Estimated by a model fitted to DFT

β-Ga2O3 [C2/m], complex of La occupying one Ga site and the Zn-on-Ga substitution at nearest-neighbour separation by surrogate HSE06 => charge-conserving binding energy for La_Ga(0) + Zn_Ga(+1) → La_Ga–Zn_Ga(+1) 0.35 eV
baddeleyite-type HfO2, nearest-neighbor pair of P replacing an O atom and Al in place of one Hf atom by estimated HSE06 => binding energy (positive if they attract) (Al_Hf(-1) + P_O(+3) → Al_Hf–P_O(+2)) 3.01 eV
θ-Al2O3, nearest-neighbor pair of interstitial hydrogen and titanium in place of one aluminum atom by estimated HSE06 (remark: shallow levels aren't counted) => transition level for 0/-1 relative to the VBM 4.94 eV
4H-SiC [P63mc], Ga on Si's site next to Te on C's site by ML-predicted HSE06 => binding energy (Fermi level at mid-gap) 1.33 eV
SiO2 [P3221], interstitial Cr diffusion, α-quartz, charge +1 by ML-estimated HSE06 => kinetic barrier to long-range diffusion 0.34 eV
Hf0.5Zr0.5O2 in hafnia's polar orthorhombic form, with Hf and Zr in alternate (001) planes, extra, interstitial Be atom beside Al at a Hf site by ML-predicted HSE06 => neutral binding energy 3.97 eV
wurtzite AlN [P63mc], B at a site normally held by Al and Mn occupying one Al site on neighbouring sites by estimated HSE06 => binding energy for B_Al(0) + Mn_Al(-1) → B_Al–Mn_Al(-1) 0.2 eV
wurtzite GaN [P63mc], nearest-neighbor pair of an extra, interstitial carbon atom and hafnium substituting for gallium by estimated HSE06 => binding energy for E_F pinned at the valence band's top -0.84 eV